## Tl3K3PbF8 in R-3m
ML-r²SCAN+rVV10 results
ab-plane effective electron mass: 0.72 m_e

## Ag2TlSbBr6 in R-3
ML-r²SCAN+rVV10 results
ab-plane effective electron mass: 0.67 m_e

## tetragonal silver cadmium iodide in I-42m
ML-r²SCAN+rVV10 results
ab-plane effective electron mass: 0.273 m_e

## CsK2TaTe4 in I-42m
ML-r²SCAN+rVV10 results
ab-plane effective electron mass: 0.85 m_e

## LiLaTe2 in R-3m
ML-r²SCAN+rVV10 results
ab-plane effective electron mass: 0.41 m_e

## K3MoO3F3 in R3
ML-DFT-r2SCAN results
ab-plane effective electron mass: 3.5 m_e

## AgIn(SO4)2 in R-3
ML-DFT-r2SCAN results
ab-plane effective electron mass: 0.49 m_e

## Ba2CuNpO6 in I4/mmm
ML-DFT-r2SCAN results
ab-plane effective electron mass: 5.9 m_e